Values estimated by a neural network for possibly hypothetical materials (not calculations).

* BaHf0.75Ti0.25O3/LaAlO3 heterojunction (substrate: CaZr0.5Ti0.5O3(001)): an ML model of a dielectric-dependent hybrid + SOC (remark: this method failed a lab check) conduction band offset Ec(LaAlO3) − Ec(BaHf0.75Ti0.25O3) 1.17 eV
* AgSbO3/K0.5Ag0.5Ta0.25Nb0.75O3 heterojunction (substrate: SrSn0.25Ti0.75O3(001)): an ML model of a dielectric-dependent hybrid + SOC (remark: this method failed a lab check) conduction band offset Ec(K0.5Ag0.5Ta0.25Nb0.75O3) − Ec(AgSbO3) 1.51 eV
* β-Al0.25In0.5Ga1.25O3/β-(Al0.625Ga0.375)2O3 heterojunction (substrate: β-In0.5Ga1.5O3(010)): an ML model of a dielectric-dependent hybrid + SOC (remark: this method failed a lab check) conduction band offset Ec(β-Al1.25Ga0.75O3) − Ec(β-Al0.25In0.5Ga1.25O3) 1.29 eV
* SrHf0.25Ti0.75O3/Sr0.5Pb0.5SnO3 heterojunction (substrate: AgNbO3(001)): an ML model of a dielectric-dependent hybrid + SOC (remark: this method failed a lab check) conduction band offset Ec(Sr0.5Pb0.5SnO3) − Ec(SrHf0.25Ti0.75O3) 0.23 eV
* Ba0.5Pb0.5SnO3/BaHf0.75Sn0.25O3 on PbSnO3(001): an ML model of a dielectric-dependent hybrid + SOC (remark: this method failed a lab check) conduction band offset Ec(BaHf0.75Sn0.25O3) − Ec(Ba0.5Pb0.5SnO3) 2.86 eV
* KTaO3/Sr0.5Pb0.5Sn0.5Ge0.5O3 on LaScO3(001): an ML model of a dielectric-dependent hybrid + SOC (remark: this method failed a lab check) conduction band offset Ec(Sr0.5Pb0.5Sn0.5Ge0.5O3) − Ec(KTaO3) -0.63 eV
* β-AlIn0.25Ga0.75O3/β-Al0.25In0.25Ga1.5O3 heterojunction (substrate: β-Al0.75Ga1.25O3(010)): an ML model of a dielectric-dependent hybrid + SOC (remark: this method failed a lab check) conduction band offset Ec(β-Al0.25In0.25Ga1.5O3) − Ec(β-AlIn0.25Ga0.75O3) -0.66 eV
* β-Al0.75In0.25GaO3/β-(Al0.375Ga0.625)2O3 heterojunction (substrate: β-In0.25Ga1.75O3(010)): an ML model of a dielectric-dependent hybrid + SOC (remark: this method failed a lab check) conduction band offset Ec(β-Al0.75Ga1.25O3) − Ec(β-Al0.75In0.25GaO3) 0.21 eV
* Ba0.5Sr0.5Zr0.5Ti0.5O3/CaHfO3 heterojunction (substrate: Sr0.5Pb0.5Hf0.25Ti0.75O3(001)): an ML model of a dielectric-dependent hybrid + SOC (remark: this method failed a lab check) conduction band offset Ec(CaHfO3) − Ec(Ba0.5Sr0.5Zr0.5Ti0.5O3) 2.16 eV
* KTa0.5Sb0.5O3/SrSn0.75Ti0.25O3 on PrScO3(001): an ML model of a dielectric-dependent hybrid + SOC (remark: this method failed a lab check) conduction band offset Ec(SrSn0.75Ti0.25O3) − Ec(KTa0.5Sb0.5O3) 0.47 eV
* PbSn0.5Ti0.5O3/LaScO3 on PrScO3(001): an ML model of a dielectric-dependent hybrid + SOC (remark: this method failed a lab check) conduction band offset Ec(LaScO3) − Ec(PbSn0.5Ti0.5O3) 2.27 eV
* KTaO3/AgNbO3 heterojunction (substrate: NdScO3(001)): an ML model of a dielectric-dependent hybrid + SOC (remark: this method failed a lab check) conduction band offset Ec(AgNbO3) − Ec(KTaO3) -0.64 eV
* BaZr0.75Ti0.25O3/K0.5Na0.5Ta0.5Nb0.5O3 heterojunction (substrate: KTaO3(001)): an ML model of a dielectric-dependent hybrid + SOC (remark: this method failed a lab check) conduction band offset Ec(K0.5Na0.5Ta0.5Nb0.5O3) − Ec(BaZr0.75Ti0.25O3) -0.85 eV
* La0.5Bi0.5LuO3/PbSnO3 heterojunction (substrate: SrZr0.5Sn0.5O3(001)): an ML model of a dielectric-dependent hybrid + SOC (remark: this method failed a lab check) conduction band offset Ec(PbSnO3) − Ec(La0.5Bi0.5LuO3) -1.24 eV
* SrSnO3/Sr0.5Pb0.5SnO3 heterojunction (substrate: PrScO3(001)): an ML model of a dielectric-dependent hybrid + SOC (remark: this method failed a lab check) conduction band offset Ec(Sr0.5Pb0.5SnO3) − Ec(SrSnO3) 0.10 eV
* β-Al0.25In0.25Ga1.5O3/β-Al1.5Ga0.5O3 on β-Al1.25In0.25Ga0.5O3(001): an ML model of a dielectric-dependent hybrid + SOC (remark: this method failed a lab check) conduction band offset Ec(β-Al1.5Ga0.5O3) − Ec(β-Al0.25In0.25Ga1.5O3) 1.34 eV
* β-In0.5Ga1.5O3/β-Al0.25Ga1.75O3 on β-Ga2O3(010): an ML model of a dielectric-dependent hybrid + SOC (remark: this method failed a lab check) conduction band offset Ec(β-Al0.25Ga1.75O3) − Ec(β-In0.5Ga1.5O3) 0.75 eV
* PbZr0.5Sn0.5O3/Ba0.5Pb0.5SnO3 on Ba0.5Ca0.5Zr0.75Ti0.25O3(001): an ML model of a dielectric-dependent hybrid + SOC (remark: this method failed a lab check) conduction band offset Ec(Ba0.5Pb0.5SnO3) − Ec(PbZr0.5Sn0.5O3) -0.95 eV
* SrGeO3/NaSbO3 heterojunction (substrate: La0.5Y0.5AlO3(001)): an ML model of a dielectric-dependent hybrid + SOC (remark: this method failed a lab check) conduction band offset Ec(NaSbO3) − Ec(SrGeO3) 0.39 eV
* LaSc0.25Y0.75O3/KTaO3 on KTaO3(001): an ML model of a dielectric-dependent hybrid + SOC (remark: this method failed a lab check) conduction band offset Ec(KTaO3) − Ec(LaSc0.25Y0.75O3) -3.05 eV
* SrHf0.25Ti0.75O3/CaSnO3 on La0.5Bi0.5Al0.5Sc0.5O3(001): an ML model of a dielectric-dependent hybrid + SOC (remark: this method failed a lab check) conduction band offset Ec(CaSnO3) − Ec(SrHf0.25Ti0.75O3) 0.59 eV
* SrZr0.75Sn0.25O3/LaAl0.5Sc0.5O3 heterojunction (substrate: SrZrO3(001)): an ML model of a dielectric-dependent hybrid + SOC (remark: this method failed a lab check) conduction band offset Ec(LaAl0.5Sc0.5O3) − Ec(SrZr0.75Sn0.25O3) 0.40 eV
* LaGa0.5Sc0.5O3/AgTaO3 on SrTiO3(001): an ML model of a dielectric-dependent hybrid + SOC (remark: this method failed a lab check) conduction band offset Ec(AgTaO3) − Ec(LaGa0.5Sc0.5O3) -2.79 eV
* CaZrO3/KNb0.75Sb0.25O3 heterojunction (substrate: LaGaO3(001)): an ML model of a dielectric-dependent hybrid + SOC (remark: this method failed a lab check) conduction band offset Ec(KNb0.75Sb0.25O3) − Ec(CaZrO3) -2.88 eV